- Sc on β-Ga2O3(001): ML-r²SCAN with HSE06 band edges (remark: this method failed a lab check) electron barrier height -0.05 eV